Estimated by a model fitted to DFT

I4/mmm In(110) on Cmcm NbB(010) by ML-predicted r2SCAN+rVV10 -> work of interfacial separation 3.47 J/m2
hexagonal TiB$_{2}$ (0001)/TiSi$_{2}$ (001) [Fddd] interface by ML-predicted r2SCAN+rVV10 -> work of interfacial separation 4.65 J/m2
R-3c InF3(01-12) on P-3m1 TiS2(0001) by ML-predicted r2SCAN+rVV10 -> work of interfacial separation 0.27 J/m2
cubic HfRu (110)/tetragonal GeO$_{2}$ (100) interface by ML-predicted r2SCAN+rVV10 (remark: this method failed a lab check: work of separation) -> work of interfacial separation 2.53 J/m2
Fm-3m Co2MnGe(100) on Pnma PbCl2(100) by ML-predicted r2SCAN+rVV10 (remark: this method failed a lab check: work of separation) -> work of interfacial separation 1.04 J/m2
R32 Ni3S2(01-12) on Pm-3m SrTiO3(100) by ML-predicted r2SCAN+rVV10 (remark: this method failed a lab check: work of separation) -> work of interfacial separation 1.43 J/m2
cubic MgAg (100)/α-Li$_{2}$O (111) interface by ML-predicted r2SCAN+rVV10 (remark: this method failed a lab check: work of separation) -> work of interfacial separation 0.49 J/m2
cubic LuMg (100)/C49 ZrSi$_{2}$ (021) interface by ML-predicted r2SCAN+rVV10 -> work of interfacial separation 2.94 J/m2
α-Th (100)/scheelite ZrGeO$_{4}$ (001) interface by ML-predicted r2SCAN+rVV10 (remark: this method failed a lab check: work of separation) -> work of interfacial separation 3.21 J/m2
P-31m Ta2N(0001) on P4/nmm CuMnAs(001) by ML-predicted r2SCAN+rVV10 -> work of interfacial separation 4.43 J/m2
cubic CoSi (110)/orthorhombic FeAl$_{6}$ (100) interface by ML-predicted r2SCAN+rVV10 -> work of interfacial separation 2.95 J/m2
CsCl-type PrMg (100)/hexagonal Zn (0001) interface by ML-predicted r2SCAN+rVV10 -> work of interfacial separation 2.09 J/m2
orthorhombic Cu$_{3}$Ge (001)/α-W (110) interface by ML-predicted r2SCAN+rVV10 -> work of interfacial separation 3.65 J/m2
TiAl(101) on Ti-ended Ti3SiC2(0001) (312 MAX structure) by ML-predicted r2SCAN+rVV10 (remark: this method has passed no lab check, and failed one on pairs that react) -> work of separation (WoS) 3.94 J/m2
face-centered cubic Au (111)/cubic RuAl (100) interface by ML-predicted r2SCAN+rVV10 -> work of interfacial separation 3.3 J/m2
cubic LaNi$_{2}$ (111)/cubic BaF$_{2}$ (111) interface by ML-predicted r2SCAN+rVV10 (remark: this method failed a lab check: work of separation) -> work of interfacial separation 0.7 J/m2
rhombohedral IrF$_{3}$ (01$\bar{1}$2)/orthorhombic LaFeO$_{3}$ (110) interface by ML-predicted r2SCAN+rVV10 -> work of interfacial separation 2.11 J/m2
cubic ThN (111)/cubic YB$_{12}$ (111) interface by ML-predicted r2SCAN+rVV10 -> work of interfacial separation 4.93 J/m2
Ir (111) bonded to rhombohedral oxyfluoride-structured YOF (0001) by ML-predicted r2SCAN+rVV10 (remark: this method failed a lab check: a work of adhesion's change between two substrates) -> work of separation (WoS) 0.52 J/m2
Fe (110) bonded to rock salt-structured TiN (110) by ML-predicted r2SCAN+rVV10 (remark: this method has passed no lab check, and failed one on pairs that react) -> work of separation (WoS) 3.59 J/m2
1T-PtTe$_{2}$ (0001)/β-MoTe$_{2}$ (001) interface by ML-predicted r2SCAN+rVV10 -> work of interfacial separation 0.34 J/m2
Pm-3m NdZn(100) on Fm-3m Cu(111) by ML-predicted r2SCAN+rVV10 -> work of interfacial separation 2.56 J/m2
Rh(001) on NbN(001) (rock salt structure) by ML-predicted r2SCAN+rVV10 (remark: this method has passed no lab check, and failed one on pairs that react) -> work of separation (WoS) 3.67 J/m2
hexagonal CaAgAs (10$\bar{1}$0)/cubic BaF$_{2}$ (111) interface by ML-predicted r2SCAN+rVV10 -> work of interfacial separation 0.83 J/m2
tetragonal AgTcO$_{4}$ (112)/hexagonal CdSe (11$\bar{2}$0) interface by ML-predicted r2SCAN+rVV10 -> work of interfacial separation 0.68 J/m2
rhombohedral RbTmS$_{2}$ (10$\bar{1}$1)/half-Heusler ThNiSn (110) interface by ML-predicted r2SCAN+rVV10 -> work of interfacial separation 1.23 J/m2
F-43m ZnTe(110) on F-43m LiAlGe(110) by ML-predicted r2SCAN+rVV10 -> work of interfacial separation 1.34 J/m2
Cu(111) on NbB(111) (CrB structure) by ML-predicted r2SCAN+rVV10 (remark: this method has passed no lab check, and failed one on pairs that react) -> work of separation (WoS) 3.52 J/m2
Pt (001) bonded to WC-ended ζ-Fe2N-structured W$_{2}$C (110) by ML-predicted r2SCAN+rVV10 (remark: this method has passed no lab check, and failed one on pairs that react) -> work of separation (WoS) 4.78 J/m2
R3m NiS(11-20) on Pm-3m LuPd(100) by ML-predicted r2SCAN+rVV10 -> work of interfacial separation 3.84 J/m2
bct In (001)/rhombohedral perovskite LaCuO$_{3}$ (01$\bar{1}$2) interface by ML-predicted r2SCAN+rVV10 -> work of interfacial separation 3.36 J/m2
cubic SrO (100)/orthorhombic MgTi$_{2}$O$_{5}$ (110) interface by ML-predicted r2SCAN+rVV10 -> work of interfacial separation 0.99 J/m2